# Surrogate-model predictions for possibly hypothetical materials

According to ML-r2SCAN, amorphous SiO2/HfO2 with an oxide layer of 50% Be and 50% Te (remark: a learned potential made the glass; this method failed a lab check; the HfO2 is largely crystalline) has a Vt shift of -0.420 V.